Crystal  Space group  System  Functional  Remark  Result
MgF₂(110) (rutile type)–Pb(001) interface  -  -  ML-r²SCAN+rVV10  this method failed a lab check  work of separation 0.33 J/m²
SrSb₂O₄  C2/m, monoclinic  N_{O} center  an ML model of the study of a defect (r²SCAN+rVV10, against HSE06's band edges, with one trapped carrier's self-interaction removed)  further charges may be stable  defect's formation energy in mid-gap, under the growth that favours it 2.41 eV
VN(100)/monolayer MoSe₂  -  -  ML-r²SCAN+rVV10  -  unrelaxed work of separation 0.61 J/m²
TbV3O9  C2/c  -  ML-HSE06  4f levels left out  estimated band gap 4.26 eV
CrMoO₄  Cmm2, orthorhombic  -  ML-HSE06  -  electronic permittivity 6.83
HfH₂(101)/CuSe₂(010) junction  -  -  ML-r²SCAN+rVV10  this method failed a lab check  work of separation 2.26 J/m²
Sn(110)/Cu(110) junction, lattice match 4  -  -  ML-r²SCAN+rVV10  this method failed a lab check  work of separation 2.34 J/m²
a-Ge₁₂Se₈₈ (at.%)  -  -  ML-r²SCAN+D3  a learned potential made the glass  formation energy -0.01 eV/atom
Zr₈BiPb₇Au₈  P312, trigonal  -  ML-r²SCAN+rVV10  -  bulk modulus 107 GPa
MgWO₄(010) (wolframite type)–NiAl(110) interface  -  -  ML-r²SCAN+rVV10 with HSE06 band edges  -  electron barrier 0.63 eV
As3Be2Ge2P  C2  Dy-on-Ge substitution, at the chemical potential limit most favorable to the defect  ML-r²SCAN with HSE06 band edges  further charges may be stable  formation energy with Fermi level in mid gap 2.65 eV
AgNbO3/BiScO3 on PbSnO3(001)  -  -  an ML model of a dielectric-dependent hybrid + spin-orbit coupling  this method failed a lab check  hole barrier from the first layer into the second 0.16 eV